Estimates for ideal, clean interfaces

Q: What does surrogate r2SCAN+rVV10 give for Pm-3m CuAu3(110) on P42/mnm GeO2(110) (remark: this method failed a lab check: work of separation)?
A: The work of separation is 1.1 J/m².

Q: What does surrogate r2SCAN+rVV10 give for R-3m Sb(0001) on R-3 ScCl3(0001) (remark: this method failed a lab check: work of separation)?
A: The work of separation is 0.21 J/m².

Task: estimate the surrogate r2SCAN+rVV10 result for an Os(10-10) (P63/mmc)/ScGe(111) (Cmcm) junction.
Answer: work of separation 3.74 J/m²

Q: What does surrogate r2SCAN+rVV10 give for a TiSi2(111) (Fddd)/CaPdF6(01-12) (R-3) junction (remark: this method failed a lab check: work of separation)?
A: The work of separation is 2.8 J/m².

Task: estimate the surrogate r2SCAN+rVV10 result for a TaSi2(10-11) (P6422)/YAg(100) (Pm-3m) junction.
Answer: work of separation 3.29 J/m²

Q: What does surrogate r2SCAN+rVV10 give for a Bi(0001) (R-3m)/LiO(0001) (P63/mmc) junction (remark: this method failed a lab check: work of separation)?
A: The work of separation is 0.41 J/m².

Task: estimate the surrogate r2SCAN+rVV10 result for a Hf3AlN(001) (Cmcm)/Cu3Al(100) (Pmmn) junction.
Answer: work of separation 3.06 J/m²

Q: What does surrogate r2SCAN+rVV10 give for a NbSb2(10-1) (C2/m)/Sc2O2S(0001) (P63/mmc) junction (remark: this method failed a lab check: work of separation)?
A: The work of separation is 0.29 J/m².

Q: What does surrogate r2SCAN+rVV10 give for a Ru2Si(001) (Pnma)/CaSnO3(100) (Pnma) junction (remark: this method failed a lab check: work of separation)?
A: The work of separation is 2.65 J/m².

Task: estimate the surrogate r2SCAN+rVV10 result for Ga(010) on KTaO3(110) (cubic perovskite structure) (remark: this method failed a lab check: a work of adhesion's change between two substrates).
Answer: work of separation 0.76 J/m²

Task: estimate the surrogate r2SCAN+rVV10 result for a ZrH2(101) (I4/mmm)/WC(10-10) (P-6m2) junction.
Answer: work of separation 3.74 J/m²

Q: What does surrogate r2SCAN+rVV10 give for P63/mmc Nb2AlC(0001) on R-3m GaGeTe(0001) (remark: this method failed a lab check: work of separation)?
A: The work of separation is 1.63 J/m².